Estimated by a model fitted to DFT

Compound; Space group; System; Functional; Remark; Result
diamond cubic Si; Fd-3m; interstitial Cr next to interstitial vanadium (V, which isn't a vacancy); ML-hybrid DFT (HSE06); shallow levels aren't counted; transition level above valence band (+2/+1) 0.28 eV
gallium nitride (GaN); -; F dopant on a N site complexed with a Nb dopant on a Ga site; ML-predicted hybrid DFT (HSE06); -; binding energy (positive if they attract) (Fermi level at mid-gap) -1.09 eV
HZO (HfZrO4); Pc; Ge dopant on a Hf site complexed with a Sc dopant on a Zr site, an ordered alloy; ML-hybrid DFT (HSE06); -; binding energy (positive if they attract) (Ge_Hf(0) + Sc_Zr(-1) → Ge_Hf–Sc_Zr(-1)) 0.13 eV
θ-alumina; -; Hf diffusing interstitially, q=+1; ML-estimated hybrid DFT (HSE06); -; migration barrier 1.48 eV